# A fitted model's guesses for known or invented materials

ML-DFT (r2SCAN) run on amorphous Fe65P18Sc10Ni7 (remark: a learned potential made the glass) finished: formation energy = -0.23 eV/atom
ML-DFT (r2SCAN) run on Sb3Ti on amorphous SiO2 (remark: a learned potential made the glass) finished: unrelaxed work of separation = 0.08 J/m²
ML-DFT (r2SCAN) run on SiO2/HfO2 (amorphous, oxide dipole layer with C/Ga = 75/25) (remark: a learned potential made the glass; this method failed a lab check; the HfO2 is largely crystalline) finished: threshold shift = -0.369 V
ML-r2SCAN+rVV10 run on P63/mmc Zr(0001) on C2/m Ni3Sn4(20-1) (remark: this method failed a lab check) finished: work of separation = 3.25 J/m²
ML-RPBE run on Y2ScAg3N3 (space group P4/nmm), (102) surface finished: adsorption energy of Cl by RPBE = -2.10 eV
ML-r2SCAN+U and HSE06 run on Y3Mg3B3S8O4 (space group Pnma) finished: electronic permittivity = 4.46
ML-DFT (r2SCAN) run on melt-quenched amorphous Si–Ta–Y–O–N (22.4 at.% Si, 6.7 at.% Ta, 6 at.% Y, 53.9 at.% O and 11 at.% N) (remark: a learned potential made the glass) finished: estimated gap with tail states = 3.13 eV
ML-DFT (r2SCAN) run on HfZr2Co3Ni9Rh (space group P4/mmm) finished: bulk modulus = 194 GPa
ML-r2SCAN+rVV10 with HSE06 band edges run on Zn (0001) in contact with BaF2 (111) finished: electron barrier = 3.26 eV
ML-r2SCAN with HSE06 band edges run on CuSi2O5 (space group Pnnm), Ti on Si's site, in the growth that favours it most (remark: further charges may be stable) finished: formation energy with Fermi level in mid gap = 0.83 eV
ML-DFT (r2SCAN) run on MgZr3Ru2 (space group P4/mmm), (211) surface finished: surface energy = 1.87 J/m2
ML-DFT (r2SCAN) run on Bi7V3O18 (space group C2/m), (20-1) surface finished: surface energy = 0.46 J/m2